- Ba2AcSbO6 [P21/c, no. 14]: ML-DD-r²SCANH with spin-orbit coupling estimated energy gap 6.57 eV
- Ac4Y3Al18Ga3P3 [R-3m, no. 166]: ML-r²SCAN modulus of rigidity 50 GPa
- SrWO4(011) surface [P2/c, no. 13], from the bulk band edges: ML-r²SCAN E_vac − E_VBM 6.06 eV
- stack with a mixed oxide of lutetium (50%) and uranium (50%) between amorphous SiO2 and amorphous HfO2: ML-r²SCAN (remark: a learned potential made the glass; this method failed a lab check; the HfO2 is largely crystalline) Vth change -0.103 V